Machine-learning estimates, not calculations

monoclinic hafnium oxide in P21/c, pair made of interstitial Be and an O monovacancy; estimated DFT-HSE06; pairing energy for V_{O}^•• + Be_{i}^•• ⇌ (V_{O}–Be_{i})^•••• (> 0 is attractive) -0.74 eV